These calculated values have been blurred a little, so none is exact

MgO, +2 state of interstitially diffusing Fe, rock-salt, unpaired electrons: 4 by approximate HSE06 -> long-range migration barrier (in all three dimensions) 0.27 eV
Si in Fd-3m, N_Si–V_Si pair in the -1 charge state, diamond-cubic, unpaired electrons: 2 by approximate HSE06 -> migration barrier (in all three dimensions) 3.13 eV
GeO2 in P3121, Ta migration by the interstitial mechanism, α-quartz, charge +2, unpaired electrons: 1 by approximate r2SCAN (remark: In r2SCAN a form with the displaced host atom further from the guest, or the host further rearranged, lies up to 0.3 eV below the lowest compact form) -> activation energy for migration (along [0 0 1]) 0.39 eV
bixbyite In2O3, Cr in interstitial configuration in charge state +3, unpaired electrons: 3 by approximate r2SCAN (remark: r2SCAN's barrier changed by -0.30 eV from the smaller supercell to the larger, so it may not be converged in the cell's size) -> migration barrier (in all three dimensions) 1.56 eV
Ge in Fd-3m, migration of interstitial Mo, diamond-cubic, charge 0 by approximate r2SCAN (remark: At the highest saddle the closed shell isn't the lowest electronic state; If the spin changes on the way, to 2 unpaired electrons, the barrier in r2SCAN in the smaller cell could be as low as 0.80 eV; If the spin changes on the way, to 4 unpaired electrons, the barrier in r2SCAN could be as low as 0.80 eV; If the spin changes on the way, to 4 unpaired electrons, the barrier in HSE06 could be as low as 0.87 eV) -> energy barrier for diffusion (excluding formation) (in all three dimensions) 1.22 eV
zinc-blende GaAs, -1 state of interstitially diffusing H by approximate HSE06 -> migration barrier (in all three dimensions) 1.09 eV
Cu, F_int, fcc by approximate r2SCAN -> activation energy for migration (in all three dimensions) 0.16 eV
zinc-blende InP, As interstitial in charge state +1 by approximate r2SCAN (remark: The lowest form's or the saddle's largest moves, in the smaller cell and then in HSE06, add up to over 0.8 Å, so HSE06's value is less sure) -> migration enthalpy (in all three dimensions) 0.95 eV
zinc-blende ZnSe, Cl_Se with a neighbouring V_Se in charge state +1 by approximate r2SCAN -> hopping barrier for long-range diffusion (in all three dimensions) 2.37 eV
cubic C (carbon) in Fd-3m, no. 227, migration of the vanadium interstitial, diamond-cubic, charge state 0, unpaired electrons: 1 by approximate r²SCAN -> migration barrier for 3D diffusion 1.61 eV
ZnTe in F-43m, In migration by the interstitial mechanism, zinc-blende, charge +1 by approximate r2SCAN (remark: The lowest form's or the saddle's largest moves, in the smaller cell and then in HSE06, add up to over 0.8 Å, so HSE06's value is less sure) -> migration energy (in all three dimensions) 1.23 eV
Si2N2O in Cmc21, Ag on interstitial sites with charge +1, orthorhombic by approximate HSE06 -> long-range migration barrier (along [0 0 1]) 0.64 eV